A fitted model's guesses for known or invented materials.

When monoclinic Ni6AsP6S6Cl [C2/m, monoclinic] is calculated with ML-r2SCAN, the largest atomic moment is 0.9 μB.

We ran ML-r2SCAN on cubic Rh2In3Sb [Pn-3m, cubic] and found that its net magnetic moment is 0.00 μB/atom.

When PbZrPdV [F-43m] is calculated with ML-r2SCAN, the reflectance (633 nm) is 50 %.

We ran ML-r2SCAN+rVV10 on BaPtAuCr2 [P21/m] and found that its absorption of a small sphere in water (700 to 1350 nm) is 5.8 μm²/μm³.

We ran ML-r2SCAN on Ta4ZnGeC2 [P-4m2] and found that its elastic constant (C11) is 350 GPa.

When Sr2RhPt [Amm2] is calculated with ML-r2SCAN, the interband ε2 (5 eV) is 4.7.

We ran ML-r2SCAN on ZrNi4Al2Sn [P4/mmm] and found that its interband ε2 (1.25 eV) is 18.

When trigonal LiHgCrF6 [P-31c, trigonal] is calculated with ML-r2SCAN+U, the distance to the next conduction band of its spin is 0.5 eV.

When triclinic SrPdF6 [P-1, triclinic] is calculated with ML-r2SCAN shifted to the HSE06 gap, the direct absorption at 589 nm is 0 per μm.

We ran ML-r2SCAN+rVV10 on triclinic C26H18I6FeN10S2 [P-1, triclinic] and found that its cohesive energy is 4.9 eV/atom.

We ran ML-r2SCAN on cubic LiBa2TcO6 [Fm-3m, cubic] (evaluated at temperature T = 300 K) and found that its lattice thermal diffusivity is 1.1 mm²/s.

When monoclinic ordered SrBr1.5Cl0.5 [C2/m, monoclinic] is calculated with ML-HSE06, the estimated least direct gap is 5.9 eV.